| Formula | Functional | Remark | Work of separation W_sep [J/m^2] |
|---|---|---|---|
| interface between Pt(111) and TiSi-terminated Mn5Si3-structured Ti5Si3(10−11) | ML-r2SCAN+rVV10 | this method failed a lab check | 5.05 |
| interface between Ag(001) and CuAl2-structured Mo2B(101) | ML-r2SCAN+rVV10 | this method failed a lab check | 2.75 |
| Ag(111) on SiO2(001) (α-cristobalite structure) | ML-r2SCAN+rVV10 | this method failed a lab check | 1.28 |
| Ni(001) on CaWO4(112) (scheelite structure) | ML-r2SCAN+rVV10 | this method failed a lab check | 1.05 |
| AgMg(110) on LaAlO3(10−14) (rhombohedral perovskite structure) | ML-r2SCAN+rVV10 | this method failed a lab check | 1.09 |
| RuAl(110) on SnO(001) (litharge structure) | ML-r2SCAN+rVV10 | this method failed a lab check | 1.68 |
| W(110) on TaN-ended Ta2N(10−11) (ε-Fe2N structure) | ML-r2SCAN+rVV10 | this method failed a lab check | 3.93 |
| interface between TiAl(101) and monazite-structured LaPO4(001) | ML-r2SCAN+rVV10 | this method failed a lab check | 1.03 |
| interface between Ir(111) and ζ-Fe2N-structured Mo2C(111) | ML-r2SCAN+rVV10 | this method failed a lab check | 4.19 |
| Nb(110) on ZrO2-ended BaZrO3(001) (cubic perovskite structure) | ML-r2SCAN+rVV10 | this method failed a lab check | 1.67 |
| interface between Pt(001) and C49-structured ZrSi2(001) | ML-r2SCAN+rVV10 | this method failed a lab check | 5.08 |
| Al(111) on LaScO3(100) (orthorhombic perovskite structure) | ML-r2SCAN+rVV10 | this method failed a lab check | 1.28 |
| interface between Ba(110) and Ti-terminated Mn5Si3-structured Ti5Si3(0001) | ML-r2SCAN+rVV10 | this method failed a lab check | 1.60 |
| interface between CuPd(110) and X2 oxyorthosilicate-structured Y2SiO5(−111) | ML-r2SCAN+rVV10 | this method failed a lab check | 1.17 |
| Ir(111) on Ti-ended Ti5Si3(0001) (Mn5Si3 structure) | ML-r2SCAN+rVV10 | this method failed a lab check | 5.09 |
| Ru(0001) on LaGaO3(010) (orthorhombic perovskite structure) | ML-r2SCAN+rVV10 | this method failed a lab check | 2.43 |
| La(111) on In2O3(11−20) (corundum structure) | ML-r2SCAN+rVV10 | this method failed a lab check | 3.45 |
| interface between Cu3Au(111) and CrB-structured TaB(111) | ML-r2SCAN+rVV10 | this method failed a lab check | 3.47 |
| interface between Pt(001) and α-MoB-structured WB(112) | ML-r2SCAN+rVV10 | this method failed a lab check | 4.66 |
| interface between Ti(0001) and B-terminated aluminium diboride-structured YB2(0001) | ML-r2SCAN+rVV10 | this method failed a lab check | 6.59 |
| interface between Ir(111) and C-terminated ζ-Fe2N-structured W2C(110) | ML-r2SCAN+rVV10 | this method failed a lab check | 3.95 |
| interface between Pt3Sn(111) and CuAl2-structured Ta2B(101) | ML-r2SCAN+rVV10 | this method failed a lab check | 4.45 |
| interface between Sn(100) and anti-CdI2-structured Nb2C(0001) | ML-r2SCAN+rVV10 | this method failed a lab check | 3.31 |
| interface between Cu3Au(111) and zircon-structured ScPO4(100) | ML-r2SCAN+rVV10 | this method failed a lab check | 0.61 |
| interface between Al(111) and rock salt-structured NbN(110) | ML-r2SCAN+rVV10 | this method failed a lab check | 2.90 |
| interface between Nb(110) and Mo-terminated A15-structured Mo3Si(001) | ML-r2SCAN+rVV10 | this method failed a lab check | 4.37 |
| Li(110) on CaSnO3(001) (orthorhombic perovskite structure) | ML-r2SCAN+rVV10 | this method failed a lab check | 2.62 |
| interface between Ir(111) and anti-anatase-structured Mo2N(101) | ML-r2SCAN+rVV10 | this method failed a lab check | 4.06 |
| interface between Pt3Sn(111) and orthorhombic perovskite-structured LaGaO3(120) | ML-r2SCAN+rVV10 | this method failed a lab check | 1.22 |
| interface between Na(110) and lithiophosphate-structured Li3PO4(010) | ML-r2SCAN+rVV10 | this method failed a lab check | 0.25 |
| interface between Pb(001) and β-YF3-structured YF3(010) | ML-r2SCAN+rVV10 | this method failed a lab check | 0.25 |
| interface between Ni(001) and rock salt-structured SrO(110) | ML-r2SCAN+rVV10 | this method failed a lab check | 1.74 |